formula  symmetry  case  method  remark  result
intermetallic Ir₆ZnAl₅  P4/mmm  -  ML-r²SCAN  -  shear modulus 137 GPa
Sr3YCu2O8  Amm2  Y and Sr on each other's sites, charge: 0  ML-r²SCAN  -  energy to exchange two nearby atoms 0.19 eV
Y2Mg3P4  P2/m  C on P's site, in the growth that favours it most  ML-r²SCAN with HSE06 band edges  further charges may be stable  formation energy with Fermi level in mid gap 1.83 eV
samarium yttrium selenide (Sm₃Y₂Se)  P3̄m1  (101̄0) surface plane  ML-r²SCAN  -  work function 3.04 eV